Estimated by a model fitted to DFT

We ran ML-estimated r2SCAN+rVV10 on InGaAs2(112) [zincblende (110)] with a Mg2GeO4(110) overlayer and found that its work of separation is 1.71 J/m².
We ran ML-estimated r2SCAN+rVV10 on Ba2NF(10-14) with a NdS2(010) overlayer and found that its work of separation is 1.19 J/m².